Estimates for ideal, clean interfaces

P4/mmm MnPt(001) on Pm-3m CsCl(110) was studied in ML-r2SCAN+rVV10 (remark: this method failed a lab check: work of separation), where its work of separation W_sep equals 0.44 J m⁻². Within ML-r2SCAN+rVV10, Cu(001) on WSi-ended W5Si3(110) (W5Si3 structure) (remark: this method has passed no lab check, and failed one on pairs that react) is found to have a work of separation W_sep of 3.94 J m⁻². the Al(111)–V-terminated V2AlC(0001) interface was studied in ML-r2SCAN+rVV10 (remark: this method has passed no lab check, and failed one on pairs that react), where its work of separation W_sep equals 4.38 J m⁻². Within ML-r2SCAN+rVV10, rhombohedral Ba3Nb2O8(0001) on a hexagonal K3Sb(0001) substrate is found to have a work of separation W_sep of 0.92 J m⁻². Within ML-r2SCAN+rVV10, CrB-type TaB(010) on a hexagonal CdS(11-20) substrate (remark: this method failed a lab check: work of separation) is found to have a work of separation W_sep of 2.31 J m⁻². Ba(110) on W5Si3(101) (W5Si3 structure) was studied in ML-r2SCAN+rVV10 (remark: this method has passed no lab check, and failed one on pairs that react), where its work of separation W_sep equals 2.11 J m⁻². Within ML-r2SCAN+rVV10, orthorhombic MgTi2O5(001) on an orthorhombic antiperovskite Sr3SiO(100) substrate is found to have a work of separation W_sep of 1.19 J m⁻². Within ML-r2SCAN+rVV10, hexagonal Nb5N6(10-10) on a rhombohedral LaAlO3(01-12) substrate (remark: this method failed a lab check: work of separation) is found to have a work of separation W_sep of 2.42 J m⁻².